ML estimates for possibly hypothetical materials (not simulated directly)

Cu3Al4O8 (P21/c) was studied in ML-r²SCAN+U and HSE06, where its high-frequency dielectric constant equals 4.45.

Rb2PO3F (Pnma) was studied in ML-r2SCAN, where its high-frequency dielectric constant equals 2.22.

Within ML-r²SCAN+U and HSE06, RbBaBiF6 (Cm) is found to have a high-frequency dielectric constant of 2.47.

Within ML-HSE06, Pb15WS48 (P1) is found to have a high-frequency dielectric constant of 7.52.

Ti2SnO6 (P-31m) was studied in ML-PBEsol+U, where its high-frequency dielectric constant equals 6.18.

Within ML-r²SCAN+U and HSE06, La2CdMoO6 (C2/m) is found to have a high-frequency dielectric constant of 4.75.

In2AlN3 (Imm2) was studied in ML-r2SCAN, where its high-frequency dielectric constant equals 6.33.

Within ML-r2SCAN, H2Se4O9 (P1) is found to have a high-frequency dielectric constant ε∞ (r2SCAN) of 3.28.

Mg3Ti3Al12In3S26 (Cc) was studied in ML-r2SCAN, where its high-frequency dielectric constant equals 5.71.

MgIn2Se2S2 (R-3m) was studied in ML-HSE06, where its high-frequency dielectric constant equals 5.62.

Ba2GeO4 (Pnma) was studied in ML-r²SCANh, where its high-frequency dielectric constant equals 3.33.

TiSn6O8 (F-43m) was studied in ML-r2SCAN, where its high-frequency dielectric constant ε∞ (r2SCAN) equals 5.34.

SrLaHfBiO6 (R3) was studied in ML-HSE06, where its high-frequency dielectric constant equals 4.56.

Within ML-HSE06, SnMoF6 (C2/m) is found to have a high-frequency dielectric constant of 2.75.

Within ML-r²SCAN and r²SCAN+rVV10, Al3Ge5Te4Se4 (Cm) is found to have a high-frequency dielectric constant of 11.8.

Ca2PbZr3O9 (Pnma) was studied in ML-r2SCAN, where its high-frequency dielectric constant equals 4.77.

ZrSi2O6 (C2) was studied in ML-r2SCAN, where its high-frequency dielectric constant ε∞ (r2SCAN) equals 2.62.

Within ML-HSE06, Ag5NpO6 (C2/m) is found to have a high-frequency dielectric constant of 6.29.

Within ML-r2SCAN, SrTe2Se2 (P2/m) is found to have a high-frequency dielectric constant ε∞ (r2SCAN) of 13.1.

Sr2HoMoO6 (Pmm2) was studied in ML-HSE06, where its high-frequency dielectric constant equals 4.35.

C16Tl12CoN8 (P-1) was studied in ML-HSE06, where its high-frequency dielectric constant equals 5.05.

NaMgAlH6 (P321) was studied in ML-r2SCAN, where its high-frequency dielectric constant equals 3.43.

Within ML-r2SCAN, Rh2Si3Se3 (R-3) is found to have a high-frequency dielectric constant ε∞ (r2SCAN) of 14.0.

CdZn3Se4 (P-43m) was studied in ML-r2SCAN, where its high-frequency dielectric constant equals 6.43.